Machine-learning estimates, not calculations

formula, space group, case, theory, migration barrier [eV]
rock-salt magnesium oxide, -, "migration of the P interstitial, q = +5", ML-estimated r2SCAN meta-GGA, 3.23
garnet YAG, -, "migration of the C interstitial, q = 0", surrogate r2SCAN meta-GGA, 1.38
Y2O3, Ia-3, "Hf migration by the interstitial mechanism, bixbyite, charge +4", surrogate HSE06 hybrid DFT, 1.98
tetragonal tin monoxide, -, "migration of the Cr interstitial, q = 0", estimated r2SCAN meta-GGA, 0.88
wurtzite zinc oxide, -, "diffusion of the N_O-V_O complex, q = +3", ML-predicted r2SCAN meta-GGA, 1.47
α-quartz silica, -, "diffusion of the Br_O-V_O complex, q = +3", ML-estimated HSE06 hybrid DFT, 3.68
rhombohedral yttrium oxyfluoride, -, "migration of the Pd interstitial, q = +1", ML-estimated r2SCAN meta-GGA, 1.65
cuprite copper(I) oxide, -, "migration of the Ge interstitial, q = 0", ML-estimated r2SCAN meta-GGA, 0.47
BeO, P63mc, "Au migration by the interstitial mechanism, wurtzite, charge +1", surrogate HSE06 hybrid DFT, 0.86
zinc-blende aluminum arsenide, -, "diffusion of the Ca_Al-V_Al complex, q = -4", surrogate HSE06 hybrid DFT, 2.12
WC-type tantalum nitride, -, diffusion of the Sb_N-V_N complex, surrogate r2SCAN meta-GGA, 5.45
fluorite-type calcium fluoride, -, "migration of the Cr interstitial, q = +2", ML-r2SCAN meta-GGA, 1.8
rutile germania, -, "migration of the Pt interstitial, q = +2", ML-estimated r2SCAN meta-GGA, 1.22
SiC, P63mc, "vanadium migration by the vacancy mechanism, 4H, on Si's site, paired with a vacancy of Si, charge -2", ML-predicted HSE06 hybrid DFT, 3.87
zircon-type ZrSiO4, -, "migration of the Sn interstitial, q = +4", ML-estimated r2SCAN meta-GGA, 1.22
zinc-blende indium phosphide, -, "migration of the vanadium interstitial, q = +1", surrogate r2SCAN meta-GGA, 1
rutile titanium dioxide, -, "migration of the Mo interstitial, q = +2", ML-r2SCAN meta-GGA, 1.65
diamond-cubic silicon, -, "diffusion of the Mg_Si-V_Si complex, q = +2", ML-estimated r2SCAN meta-GGA, 1.68
orthorhombic yttrium fluoride, -, "diffusion of the Br_F-V_F complex, q = +3", ML-predicted r2SCAN meta-GGA, 1.72
bcc niobium, -, diffusion of the Lu_Nb-V_Nb complex, surrogate r2SCAN meta-GGA, 1.15
HfZrO4, Pc, "Cu migration by the interstitial mechanism, ordered ferroelectric, charge +1", ML-predicted r2SCAN meta-GGA, 1.27
hexagonal lanthana, -, "migration of the Lu interstitial, q = +3", estimated HSE06 hybrid DFT, 1.51
BAs, F-43m, "vanadium migration by the interstitial mechanism, zinc-blende, charge +1", ML-r2SCAN meta-GGA, 2.36
monoclinic zirconium dioxide, -, "migration of the Sb interstitial, q = +1", ML-r2SCAN meta-GGA, 2.21